Estimated by a model fitted to DFT

P63/mmc Cr2AlC(10-10) on Pmmn Cu3Sn(001) by estimated r2SCAN+rVV10 → work of separation (WoS) 1.84 J/m^2
tetragonal ZrO2 (101) with a NdNbO4 (010) overlayer by estimated r2SCAN+rVV10 → work of separation (WoS) 1.55 J/m^2
TiAl (101)–B-terminated TaB2 (0001) (aluminium diboride structure) interface by estimated r2SCAN+rVV10 (remark: this method has passed no lab check, and failed one on pairs that react) → interfacial cleavage energy 4.16 J/m^2
trigonal GeO2 (10-10) with a Hf2Te (100) overlayer by estimated r2SCAN+rVV10 (remark: this method failed a lab check: work of separation) → work of separation (WoS) 2.8 J/m^2
hexagonal Co (10-10) with a Cu (100) overlayer by estimated r2SCAN+rVV10 → work of separation (WoS) 3.69 J/m^2
P4/mbm Mo3B2(110) on P63/mmc Zr(0001) by estimated r2SCAN+rVV10 → work of separation (WoS) 5.86 J/m^2
AgScO2 (01-12) with a RuTe2 (100) overlayer by estimated r2SCAN+rVV10 → work of separation (WoS) 0.64 J/m^2
Co2Al9 (101) with a Bi (0001) overlayer by estimated r2SCAN+rVV10 → work of separation (WoS) 1.19 J/m^2
I4/mmm SrGa4(112) on P4/mmm TiAl(001) by estimated r2SCAN+rVV10 → work of separation (WoS) 3.21 J/m^2
ThCl4 (001) with a ScSb (100) overlayer by estimated r2SCAN+rVV10 (remark: this method failed a lab check: work of separation) → work of separation (WoS) 0.32 J/m^2
Ni2Si (100) with a NbAs (103) overlayer by estimated r2SCAN+rVV10 → work of separation (WoS) 2.73 J/m^2
Th3N4 (0001) with an Ag2SO4 (111) overlayer by estimated r2SCAN+rVV10 → work of separation (WoS) 1.41 J/m^2
PbF2 (110) with a PtS (100) overlayer by estimated r2SCAN+rVV10 → work of separation (WoS) 0.76 J/m^2
P63/mmc Ti3Al(10-10) on Fm-3m Li2O(111) by estimated r2SCAN+rVV10 (remark: this method failed a lab check: work of separation) → work of separation (WoS) 1.25 J/m^2
NiGe (101) with a NiSi (001) overlayer by estimated r2SCAN+rVV10 → work of separation (WoS) 3.17 J/m^2
Fm-3m Co(111) on P6/mmm TiB2(10-11) by estimated r2SCAN+rVV10 → work of separation (WoS) 4.59 J/m^2
Hf2Ge (101) with a Ni3B (001) overlayer by estimated r2SCAN+rVV10 → work of separation (WoS) 4.45 J/m^2
TbZn (111) with a SrHg (111) overlayer by estimated r2SCAN+rVV10 → work of separation (WoS) 1.88 J/m^2
LiAlSi (110) with an YCo5 (0001) overlayer by estimated r2SCAN+rVV10 (remark: this method failed a lab check: work of separation) → work of separation (WoS) 3.05 J/m^2
FeNi3 (110) with an AuSn (10-11) overlayer by estimated r2SCAN+rVV10 → work of separation (WoS) 3.09 J/m^2
Nb2C (011) with a LaMg (100) overlayer by estimated r2SCAN+rVV10 → work of separation (WoS) 2.34 J/m^2
Cu2O (111) with a B6P (0001) overlayer by estimated r2SCAN+rVV10 → work of separation (WoS) 2.88 J/m^2
F-43m GaSb(111)B on F-43m ZnTe(111)A by estimated r2SCAN+rVV10 → work of separation (WoS) 1.64 J/m^2
Fm-3m CoSi2(111) on P-4m2 InGaSb2(001) [zincblende (100)] by estimated r2SCAN+rVV10 (remark: this method failed a lab check: work of separation) → work of separation (WoS) 1.19 J/m^2